Surrogate-model predictions

wurtzite AlN (P63mc), interstitial Mn next to interstitial N | ML-predicted HSE06 (remark: shallow levels aren't counted) | (0/-1) level measured from the valence band maximum: 4.37 eV
cubic GaAs, complex of substitutional Be on the Ga site and a single Ti atom replacing Ga at nearest-neighbour separation | ML-estimated HSE06 | binding energy (positive if they attract) (Be_Ga(-1) + Ti_Ga(0) → Be_Ga–Ti_Ga(-1)): 0.02 eV
β-Ga2O3 (C2/m), 1NN complex of an extra O atom between lattice sites with one S atom in place of a host O atom | ML-predicted HSE06 | equilibrium binding energy at mid-gap: 1.07 eV
4H-silicon carbide, complex of beryllium at the silicon position and vanadium at the silicon position | ML-estimated HSE | Eb for neutral defects (energy cost of separating the pair): 1.45 eV
α-Al2O3, Ca_Al-Cr_i pair | ML-HSE06 | stabilization energy of the pair in Ca_Al(0) + Cr_i(+3) → Ca_Al–Cr_i(+3): 0.92 eV
diamond, substitutional silicon on the carbon sublattice beside a nitrogen atom occupying a carbon site | ML-estimated HSE06 (remark: shallow levels aren't counted) | position of the 0/-1 level above the VBM: 4.3 eV
Si, Hf_Si bound to a nearest-neighbour Si vacancy with charge +1, diamond-cubic | ML-predicted r2SCAN | migration barrier: 2.53 eV
β-Si3N4 (P63/m), P_N-Sn_Si pair | estimated HSE06 | binding energy of the complex formed via P_N(+2) + Sn_Si(0) + h⁺ → P_N–Sn_Si(+3): 1.45 eV
rock-salt MgO, C on O's site next to a vacancy of O | ML-estimated HSE06 | binding energy for E_F pinned at mid-gap: 0.91 eV
In0.5Ga0.5As, with In and Ga in alternate (001) planes (the real alloy is mostly random), vacancy of Ga next to interstitial Na | ML-predicted HSE06 (remark: shallow levels aren't counted) | energy of the -1/-2 transition below the conduction band bottom: 0.56 eV
HfZrO4 (Pc), single Si atom replacing Zr directly beside Al occupying one Zr site, an ordered alloy | surrogate HSE06 (remark: shallow levels aren't counted) | ε(0/-1) referenced to the valence band edge: 1.08 eV
SnO, 0 state of Ge interstitial, tetragonal | ML-predicted r2SCAN | diffusion barrier: 0.75 eV